Compound, Space group, Method, Mean interband ε2 from 800 to 2500 nm
TaPd₅ intermetallic, P4̄m2, ML-r²SCAN, 31.9